These calculated values have been blurred a little, so none is exact.

Approximate HSE06+SOC barrier height for holes going from AlSb to In0.875Ga0.125As0.625Sb0.375 for the AlSb/In0.875Ga0.125As0.625Sb0.375 heterojunction, coherently strained to (001)-oriented GaSb (remark: a layer has next to no gap): about 0.06 eV.
For reference, the approximate HSE06+SOC barrier height for holes going from InAs0.4375P0.5625 to In0.8125Ga0.1875As for the InP0.5625As0.4375/Ga0.1875In0.8125As heterojunction, coherently strained to (001)-oriented InP is -0.3 eV.
Approximate HSE06+SOC | the GaP0.375As0.625/In0.3125Al0.6875As0.0625P0.9375 heterojunction, coherently strained to (001)-oriented GaAs | barrier height for holes going from GaAs0.625P0.375 to In0.3125Al0.6875As0.0625P0.9375 | about 0.71 eV
This section concerns LaLuO3/Ba0.5Sr0.5ZrO3 on LaLuO3(001), whose barrier height for holes going from LaLuO3 to Ba0.5Sr0.5ZrO3 in approximate dielectric-dependent hybrid+SOC is about 0.59 eV.
Property: barrier height for holes going from Hg0.5Mg0.5S0.5Se0.5 to Cd0.125Mg0.875S0.8125Te0.1875; system: the Hg0.5Mg0.5S0.5Se0.5/Cd0.125Mg0.875S0.8125Te0.1875 heterojunction, coherently strained to (001)-oriented InP; approximate HSE06+SOC value: -0.02 eV.
With exchange and correlation described by approximate dielectric-dependent hybrid+SOC, the barrier height for holes going from LaAl0.5In0.5O3 to Ba0.5Pb0.5Sn0.25Ti0.75O3 for the LaIn0.5Al0.5O3/Ba0.5Pb0.5Sn0.25Ti0.75O3 heterojunction, coherently strained to (001)-oriented SrTiO3 is about -0.96 eV.
The approximate HSE06+SOC number for the barrier height for holes going from Mg0.1875Zn0.8125O to Mg0.125Cd0.125Zn0.75O of the Zn0.8125Mg0.1875O/Mg0.125Cd0.125Zn0.75O heterojunction, coherently strained to (10−10)-oriented ZnO (remark: this method failed a lab check: barrier for holes) is 0.01 eV.
System: In0.0625Al0.75Ga0.1875N/AlN on Al0.25Ga0.75N(0001) (remark: this method failed a lab check: barrier for holes); functional: approximate HSE06+SOC; barrier height for holes going from In0.0625Al0.75Ga0.1875N to AlN: 0.00 eV.
